Source of all values: a machine-learned model estimating the named method's output, not calculations or measurements. Some random noise has been added.

ML-predicted HSE06 binding energy (positive if they attract) (between neutral defects) for an Au–Ni defect pair (Au_i–Ni_i) in rutile GeO2 (P4_2/mnm): about 1.93 eV.
In this work, the relaxed separation energy per unit area for the Cr (110)/LaOBr (001) (matlockite type) junction incorporating 5.8e14 hydrogen atoms per square centimetre (remark: this method failed a lab check: a work of adhesion's change between two substrates) at the ML-predicted r²SCAN+rVV10 level is 0.3 J m⁻².
Estimated energy of segregation (dopant at the optimal interface site minus dopant in the semiconductor) for antimony on the Si sublattice at an interface site in the BaGe/Si (001) stack (remark: an idealized interface) (ML-predicted r2SCAN): -0.87 eV.
With ML-predicted HSE06, the pair binding energy (positive = bound) for neutral pair from neutral constituents for the W–Mn complex (W_Ge–Mn_i) in diamond-cubic germanium (Fd-3m) is 2.4 eV.
For the Ag interstitial adjacent to the vanadium interstitial in α-quartz germania, ML-predicted HSE06 gives the binding energy of the complex (> 0 is attractive) for neutral defects as 0.0 eV.
